Formula; Space group; System; Method; Remark; Result
monoclinic ScTaO4 (010) with a D03 Fe3Si (111) overlayer; -; -; ML-r2SCAN+rVV10; this method failed a lab check; ideal work of separation (W_sep) 1.63 J m⁻²
CuNi6PtSe8; #81; -; ML-DFT-r2SCAN; -; compression modulus 91 GPa
KMg2F5; #63; at 300 K; ML-DFT-r2SCAN; -; lattice contribution to thermal conductivity in the isotopically pure limit 3.21 W/m-K
Hf8N5; #115; -; ML-DFT-r2SCAN; -; estimated E_gap 0.00 eV
interface of Si0.78125Ge0.21875 with In0.0625Al0.9375As (substrate: GaAs0.875P0.125(001)); -; -; ML-HSE06 + spin-orbit coupling; this method failed a lab check; valence band offset of the first layer with respect to the second layer 0.48 eV
Ni5AuK8; #216; -; ML-DFT-r2SCAN; -; compression modulus 18.3 GPa
Ba2Rh3AgGe4; #115; -; ML-DFT-r2SCAN; -; ħω_p 3.87 eV
K2LiCaPaS5; #2; -; ML-r2SCAN+rVV10; -; CBM effective mass 16.9 m_e